Output of a DFT surrogate for real and hypothetical materials (not simulated directly):

Within ML-HSE06+SOC, InAs0.1875P0.8125/In0.5Al0.5As0.25P0.75 on GaSb(110) is found to have an estimated band gap of In0.5Al0.5As0.25P0.75 of 0.98 eV.
Within ML-r²SCAN, Ni4Si2Ti in P42/mnm is found to have a R(450 nm) of 49.5 %.
Within ML-r²SCAN, AsMnRb in P4/nmm is found to have an E(lowest non-FM order) − E(FM) of -380 meV per magnetic atom.
Within ML-HSE06, BaSr2V2O8 in R-3m is found to have a birefringence of 0.013.